# Properties predicted by machine learning for real and hypothetical materials (not first-principles results)

ML-DFT-r2SCAN run on Ba8Sr10Sc6In3Pd9 (C2, monoclinic) finished: shear elastic modulus = 10.6 GPa
ML-DFT-HSE06 run on Rb2B2P2O9 (P-1, triclinic) finished: electronic part of the relative permittivity (εel) = 2.38
ML-r²SCAN with HSE06's shift run on amorphous Mo71Si29 oxynitride with 30% N (remark: a learned potential made the glass; this method failed a lab check) finished: predicted optical gap E_opt from Tauc extrapolation = 3.28 eV
ML-r²SCAN+rVV10 run on Os(10-11) deposited on SiB3(110) (remark: this method failed a lab check) finished: work of interfacial separation = 4.23 J/m2
ML-DFT-r2SCAN run on Sc4Nb14C3N17 (Cm, monoclinic), C and N on each other's sites, charge: 0 finished: formation energy of a pair of neighbouring anti-site defects = -0.25 eV
ML-DFT-r2SCAN run on Ti5RhSn3 (P63/mcm, hexagonal), (10-11) facet finished: work function = 3.96 eV
ML-DFT-r2SCAN run on Li16Cd8Al16Se37S2 (P1, triclinic) finished: bulk elastic modulus = 40.3 GPa
ML-DFT-r2SCAN run on LaMn3Fe2Cu6Si (C2, monoclinic), Cu and Fe on each other's sites, charge: 0 finished: formation energy of a pair of neighbouring anti-site defects = -0.10 eV
an ML model of a dielectric-dependent hybrid+SOC run on β-Ga2O3/β-AlIn0.25Ga0.75O3 on β-Al0.25Ga1.75O3(−201) (remark: this method failed a lab check) finished: band offset CBM(β-AlIn0.25Ga0.75O3) − CBM(β-Ga2O3) = 0.63 eV
ML-r²SCAN+rVV10 with HSE06 band edges run on ScInS2 (P63/mmc), Sc on In's site, in the growth that favours it most (remark: further charges may be stable) finished: E_form (EF at midgap) = 2.17 eV
ML-DFT-HSE06 run on LiYTe2 (R-3m, rhombohedral) finished: electronic part of the relative permittivity (εel) = 7.10
ML-DFT-r2SCAN run on amorphous Si57Y39Al4 oxynitride with 23% N (remark: a learned potential made the glass) finished: formation energy per atom = -2.81 eV per atom
ML-DFT-r2SCAN run on Ca2SrWN4 (Pmn21, orthorhombic) finished: hole eff. mass = 2.71 mₑ
an ML model of the study of a defect (r²SCAN, against HSE06's band edges) run on ordered Sc0.5Al0.5N (Pna21, orthorhombic), K(i) center (remark: further charges may be stable) finished: defect formation energy at mid-gap under the most favorable growth conditions = 5.29 eV
ML-r²SCAN+rVV10 run on Li2SrGeO4 (Pc) finished: static k value = 8.6
ML-DFT-r2SCAN run on AgNb(PO4)2 (C2/m, monoclinic) finished: shear elastic modulus = 24.7 GPa
ML-HSE06+SOC run on In0.875Ga0.125As/In0.75Ga0.25P on GaAs(110) (remark: this method failed a lab check) finished: band offset VBM(In0.875Ga0.125As) − VBM(In0.75Ga0.25P) = 0.70 eV
ML-r²SCAN+rVV10 run on Si0.52Ca0.25K0.23O1.41 glass (remark: a learned potential made the glass) finished: ρ = 2.54 g/cc
ML-r²SCAN+rVV10 run on Cs3Bi2Br9 perovskite finished: predicted energy gap = 2.76 eV
ML-DFT-HSE06 run on MgSc4Te4SO18 (P21, monoclinic), (100) facet, from the bulk band edges finished: valence band maximum below the vacuum level = 7.60 eV
ML-DFT-r2SCAN run on TlO(VO4) (P212121, orthorhombic), (001) facet finished: valence band maximum below the vacuum level = 7.70 eV
ML-DFT-r2SCAN run on Fe2Ta2Al (I4/mmm, tetragonal), (110) facet finished: work function = 4.63 eV
ML-DFT-HSE06 run on Sr2Cd3Ge5N10 (Pna21, orthorhombic), (100) facet, from the bulk band edges finished: valence band maximum below the vacuum level = 5.51 eV
ML-DFT-HSE06 run on BaZn3ScAlO7 (P63mc) finished: electronic part of the relative permittivity (εel) = 3.51